Surrogate-model predictions

Task: estimate the surrogate r2SCAN+rVV10 result for trigonal Li2CeP2(10-11) covered by fcc silver(111) (remark: this method failed a lab check: work of separation).
Answer: work of separation W_sep 1.21 J m-2

Task: estimate the surrogate r2SCAN+rVV10 result for P6/mmm ScB2(0001) on P63/mmc YSF(0001) (remark: this method failed a lab check: work of separation).
Answer: work of separation W_sep 1.42 J m-2

Task: estimate the surrogate r2SCAN+rVV10 result for orthorhombic chrome carbide (001) covered by hexagonal niobium diboride (0001).
Answer: work of separation W_sep 5.2 J m-2

Task: estimate the surrogate r2SCAN+rVV10 result for Pm-3m TmAu(110) on Pm-3n W(100).
Answer: work of separation W_sep 3.62 J m-2

Task: estimate the surrogate r2SCAN+rVV10 result for matlockite-type lead fluorobromide (001) covered by trigonal tantalum hemicarbide (01-11) (remark: this method failed a lab check: work of separation).
Answer: work of separation W_sep 0.97 J m-2

Task: estimate the surrogate r2SCAN+rVV10 result for orthorhombic hafnium monosilicide (110) covered by WC-type zirconium monotelluride (10-11).
Answer: work of separation W_sep 2.49 J m-2

Q: What does surrogate r2SCAN+rVV10 give for P6/mmm NbB2(10-11) on C2/m Ni3Sn4(100)?
A: The work of separation W_sep is 2.72 J m-2.

Task: estimate the surrogate r2SCAN+rVV10 result for orthorhombic hafnium monosilicide (001) covered by fcc aluminum(100).
Answer: work of separation W_sep 2.21 J m-2

Task: estimate the surrogate r2SCAN+rVV10 result for cubic zirconium nitride (100) covered by cubic LaCd(110).
Answer: work of separation W_sep 1.83 J m-2

Q: What does surrogate r2SCAN+rVV10 give for Pm-3m ThTe(110) on R-3m NaHoS2(10-14) (remark: this method failed a lab check: work of separation)?
A: The work of separation W_sep is 1.13 J m-2.

Q: What does surrogate r2SCAN+rVV10 give for Pnnm NiSb2(010) on C2/c Ba2ZnO3(001) (remark: this method failed a lab check: work of separation)?
A: The work of separation W_sep is 0.99 J m-2.

Q: What does surrogate r2SCAN+rVV10 give for monoclinic barium bismuthate (010) covered by tetragonal CdZnTe2(112) [zincblende (110)]?
A: The work of separation W_sep is 0.95 J m-2.

Q: What does surrogate r2SCAN+rVV10 give for tetragonal tin(100) covered by orthorhombic Cu3Sn(100)?
A: The work of separation W_sep is 1.27 J m-2.

Q: What does surrogate r2SCAN+rVV10 give for orthorhombic yttrium orthoaluminate (110) covered by B2 ErMg(111) (remark: this method failed a lab check: work of separation)?
A: The work of separation W_sep is 2.23 J m-2.

Task: estimate the surrogate r2SCAN+rVV10 result for fcc gold(110) covered by titanium disilicide (010) (Fddd).
Answer: work of separation W_sep 2.59 J m-2

Q: What does surrogate r2SCAN+rVV10 give for tetragonal trinickel phosphide (110) covered by hexagonal thulium(10-10)?
A: The work of separation W_sep is 3.63 J m-2.